Estimates from a network trained on simulations (not simulated directly)

Ge (111) covered by YCu2 by ML-DFT-r2SCAN => interfacial energy σ -0.8 J/m2
ZnTe (001) covered by Pt2Ga3 by ML-DFT-r2SCAN => interfacial energy σ 0.8 J/m2
GaSb (100) covered by NiAs by ML-DFT-r2SCAN => interfacial energy σ 0.7 J/m2
c-BN (110) covered by HfAl3 by ML-DFT-r2SCAN => interfacial energy σ 3.3 J/m2
AlGaN2 (000-1) covered by Ti3Ir by ML-DFT-r2SCAN => interfacial energy σ -1.0 J/m2
Y2In on Si(111) by ML-DFT-r2SCAN => interfacial energy σ -0.3 J/m2
AlN (0001) covered by Co2Si by ML-DFT-r2SCAN => interfacial energy σ 2.6 J/m2
Ge (100) covered by RhGa by ML-DFT-r2SCAN => interfacial energy σ 0.8 J/m2
c-BN (110) covered by TiNi2Ga by ML-DFT-r2SCAN => interfacial energy σ 3.4 J/m2
CdTe (001) covered by ScSn2 by ML-DFT-r2SCAN => interfacial energy σ -0.1 J/m2
GaSb (100) covered by ScNiSi by ML-DFT-r2SCAN => interfacial energy σ 0.6 J/m2
MgAu on Si(110), with segregated Ge by ML-DFT-r2SCAN => interfacial energy σ 0.9 J/m2
Pt3Sn on InGaAs2(110) by ML-DFT-r2SCAN => interfacial energy σ 0.3 J/m2
AlGaN2 (10-10) covered by RuSb by ML-DFT-r2SCAN => interfacial energy σ 2.0 J/m2
GaN (0001) covered by ZrAl3 by ML-DFT-r2SCAN => interfacial energy σ -0.1 J/m2
ZnTe (001) covered by Lu5Si3 by ML-DFT-r2SCAN => interfacial energy σ -0.1 J/m2
BeTe (001) covered by Zr3In by ML-DFT-r2SCAN => interfacial energy σ 0.1 J/m2
diamond (100) covered by Gd by ML-DFT-r2SCAN => interfacial energy σ 2.1 J/m2
AlAs (110) covered by TaSi2 by ML-DFT-r2SCAN => interfacial energy σ 1.8 J/m2
HfW2 on Ga2AsP(001) by ML-DFT-r2SCAN => interfacial energy σ 0.4 J/m2
InAlAs2 (001) covered by TaNi2 by ML-DFT-r2SCAN => interfacial energy σ 1.0 J/m2
AlGaSb2 (001) covered by K by ML-DFT-r2SCAN => interfacial energy σ -0.8 J/m2
CdTe (110) covered by TiRh3 by ML-DFT-r2SCAN => interfacial energy σ 0.9 J/m2
4H-SiC (0001) covered by Ti2N by ML-DFT-r2SCAN => interfacial energy σ 1.7 J/m2